Machine-learning estimates, not calculations

Q: What does estimated r²SCAN+rVV10 give for P-3m1 Ag2F(10-10) on P213 FeSi(110) (remark: this method failed a lab check: work of separation)?
A: The work of separation is 2.1 J/m².